These calculated values have been blurred a little, so none is exact

We ran approximate HSE06 on the Ti_Hf–Zr_Hf center in monoclinic HfO2 and found that its binding energy (positive if they attract) (Ti_Hf(0) + Zr_Hf(0) → Ti_Hf–Zr_Hf(0)) is 0.02 eV.